Machine-learning estimates, not calculations

ML-estimated r2SCAN+rVV10 gives Pm-3m TbHg(111) on Pm-3m TbZn(100) a work of separation (WoS) of 2.16 J m⁻².
ML-estimated r2SCAN+rVV10 gives TiRu(110) [Pm-3m] on Nb2GaC(0001) [P6_3/mmc] a work of separation (WoS) of 5.16 J m⁻².
ML-estimated r2SCAN+rVV10 predicts that Pnma PbBr2(101) on Cmce P(010) has a work of separation (WoS) of 0.23 J m⁻².
ML-estimated r2SCAN+rVV10 predicts that VN(110) (rock salt type) covered by Al3Sc(111) (remark: this method has passed no lab check, and failed one on pairs that react) has an interfacial cleavage energy of 2.89 J m⁻².